Predictions of a model fitted to DFT for known or invented materials:

amorphous Hf61Ta39 oxynitride with 30% N was studied in ML-r2SCAN with HSE06's shift (remark: a learned potential made the glass; this method failed a lab check), where its predicted Tauc gap equals 3.49 eV.
Within ML-r2SCAN with HSE06's shift, amorphous 51BaO-49SiO2 (mol%) (remark: a learned potential made the glass; this method failed a lab check) is found to have a predicted Tauc gap of 5.71 eV.
amorphous In25Y25Si38S12 was studied in ML-r2SCAN with HSE06's shift (remark: a learned potential made the glass; this method failed a lab check), where its predicted Tauc gap equals 1.68 eV.
amorphous B37K34Si29 oxide was studied in ML-r2SCAN with HSE06's shift (remark: a learned potential made the glass; this method failed a lab check), where its predicted Tauc gap equals 6.41 eV.
Within ML-r2SCAN with HSE06's shift, amorphous Nb0.38Ba0.37Si0.25O1.416N0.27 (remark: a learned potential made the glass; this method failed a lab check) is found to have a predicted Tauc gap of 3.95 eV.
amorphous Hf66Te34 oxide was studied in ML-r2SCAN with HSE06's shift (remark: a learned potential made the glass; this method failed a lab check), where its predicted Tauc gap equals 4.04 eV.
amorphous 76.6Nb2O5-10.3Ga2O3-13.1TiO2 (mol%) was studied in ML-r2SCAN with HSE06's shift (remark: a learned potential made the glass; this method failed a lab check), where its predicted Tauc gap equals 4.18 eV.
amorphous 57.1HfO2-25.7Al2O3-17.1Lu2O3 (mol%) was studied in ML-r2SCAN with HSE06's shift (remark: a learned potential made the glass; this method failed a lab check), where its predicted Tauc gap equals 5.67 eV.
amorphous Ag32Sr17B20Te31 was studied in ML-r2SCAN with HSE06's shift (remark: a learned potential made the glass; this method failed a lab check), where its predicted Tauc gap equals 1.54 eV.
amorphous 28.2La2O3-42.3ZrO2-29.5SiO2 (mol%) was studied in ML-r2SCAN with HSE06's shift (remark: a learned potential made the glass; this method failed a lab check), where its predicted Tauc gap equals 5.48 eV.
amorphous Ta60Cu28Bi12 oxide was studied in ML-r2SCAN with HSE06's shift (remark: a learned potential made the glass; this method failed a lab check), where its predicted Tauc gap equals 4.21 eV.
amorphous Nb52La24Ti24 oxide was studied in ML-r2SCAN with HSE06's shift (remark: a learned potential made the glass; this method failed a lab check), where its predicted Tauc gap equals 4.29 eV.
amorphous Si0.7Ca0.16Al0.14O1.18N0.393 was studied in ML-r2SCAN with HSE06's shift (remark: a learned potential made the glass; this method failed a lab check), where its predicted Tauc gap equals 5.65 eV.
amorphous Sb50Se37Te13 was studied in ML-r2SCAN with HSE06's shift (remark: a learned potential made the glass; this method failed a lab check), where its predicted Tauc gap equals 0.73 eV.
Within ML-r2SCAN with HSE06's shift, amorphous Hf53Al25La14Si8 oxynitride with 20% N (remark: a learned potential made the glass; this method failed a lab check) is found to have a predicted Tauc gap of 4.22 eV.
Within ML-r2SCAN with HSE06's shift, amorphous Ge7Sb4Te83Se6 (remark: a learned potential made the glass; this method failed a lab check) is found to have a predicted Tauc gap of 0.54 eV.
Within ML-r2SCAN with HSE06's shift, amorphous Ge23In21Ag5Se51 (remark: a learned potential made the glass; this method failed a lab check) is found to have a predicted Tauc gap of 0.77 eV.
Within ML-r2SCAN with HSE06's shift, amorphous 71SiO2-26.5Ta2O5-2.6P2O5 (mol%) (remark: a learned potential made the glass; this method failed a lab check) is found to have a predicted Tauc gap of 5.16 eV.
amorphous Ge26Sb6Te57Se11 was studied in ML-r2SCAN with HSE06's shift (remark: a learned potential made the glass; this method failed a lab check), where its predicted Tauc gap equals 0.63 eV.
Within ML-r2SCAN with HSE06's shift, amorphous 72.6HfO2-19.7La2O3-7.6Al2O3 (mol%) (remark: a learned potential made the glass; this method failed a lab check) is found to have a predicted Tauc gap of 5.55 eV.
amorphous Ge32Sn11Si5Te52 was studied in ML-r2SCAN with HSE06's shift (remark: a learned potential made the glass; this method failed a lab check), where its predicted Tauc gap equals 0.41 eV.
amorphous Ta70Ga16Bi14 oxide was studied in ML-r2SCAN with HSE06's shift (remark: a learned potential made the glass; this method failed a lab check), where its predicted Tauc gap equals 4.52 eV.
Within ML-r2SCAN with HSE06's shift, amorphous 37Y2O3-63TiO2 (mol%) (remark: a learned potential made the glass; this method failed a lab check) is found to have a predicted Tauc gap of 4.43 eV.
Within ML-r2SCAN with HSE06's shift, amorphous 41.6Nb2O5-40GeO2-18.4Ga2O3 (mol%) (remark: a learned potential made the glass; this method failed a lab check) is found to have a predicted Tauc gap of 4.43 eV.